# Approximate values from a learned model for materials that may not exist

With ML-r²SCAN, we obtain for NaSr2Mg2LaN4 [P21/m] a formation energy per atom of -0.83 eV per atom.
With ML-r2SCAN+rVV10, we obtain for CdPaI6 [C2/m] a formation energy per atom of -0.99 eV per atom.